ML-r2SCAN+D3 predicts that Ga0.1S0.9 glass (remark: a learned potential made the glass) has a formation energy of -0.08 eV per atom.
ML-r2SCAN+rVV10 gives the 1L GaTe/Zn(0001) interface a Wad (unrelaxed) of 0.35 J m⁻².
ML-r2SCAN gives BaCa3O4 [C2/m] an optical dielectric constant calculated with r2SCAN of 3.71.
ML-r2SCAN gives a film of crystalline MoZrC2 on amorphous HfO2, with 2 interfacial O atoms per nm² (remark: a learned potential made the glass) a W_sep (unrelaxed) of 3.39 J m⁻².